Neural-network predictions for materials that may not exist:

[ML-DFT (r2SCAN)] Re3Au on an Al2O3 substrate (remark: a learned potential made the glass): W_sep (unrelaxed) = 0.94 J/m^2
[ML-DFT (r2SCAN)] crystalline Os3Be on a ZrO2 substrate, with 4.5 interfacial O atoms per nm² (remark: a learned potential made the glass): W_sep (unrelaxed) = 2.45 J/m^2
[ML-DFT (r2SCAN)] largely disordered Zr3Tc on an Al2O3 substrate (remark: a learned potential made the glass): W_sep (unrelaxed) = 3.93 J/m^2
[ML-DFT (r2SCAN)] largely disordered CdMo on a ZrO2 substrate, with 7 interfacial O atoms per nm² (remark: a learned potential made the glass): W_sep (unrelaxed) = 2.67 J/m^2